At the ML-r2SCAN level, Sc3Si5 on a ZnO(0001) substrate shows a specific interface energy γ_i of -4.64 J/m². According to ML-r2SCAN, Ti3Ga on a ZnTe(001) substrate has a specific interface energy γ_i of 0.49 J/m². According to ML-r2SCAN, Mo2C on an InGaAs2(001) substrate has a specific interface energy γ_i of 1.57 J/m². At the ML-r2SCAN level, Ni2Si on a GaN(10-10) substrate shows a specific interface energy γ_i of 1.81 J/m². According to ML-r2SCAN, ZrMo2 on diamond(111) has a specific interface energy γ_i of 2.93 J/m². According to ML-r2SCAN, ZrZn on a diamond(100) substrate has a specific interface energy γ_i of 3.04 J/m². At the ML-r2SCAN level, Si on GaAs(110) shows a specific interface energy γ_i of 0.83 J/m². At the ML-r2SCAN level, ZrVSi on AlN(000-1) shows a specific interface energy γ_i of 2.03 J/m². According to ML-r2SCAN, CaSn3 on an AlGaAs2(110) substrate has a specific interface energy γ_i of 0.15 J/m². According to ML-r2SCAN, VRh on an AlP(110) substrate has a specific interface energy γ_i of 0.41 J/m². According to ML-r2SCAN, C49-TiSi2 on a GaSb(100) substrate has a specific interface energy γ_i of 1.06 J/m². At the ML-r2SCAN level, V3Rh on 6H-SiC(0001) shows a specific interface energy γ_i of 1.74 J/m².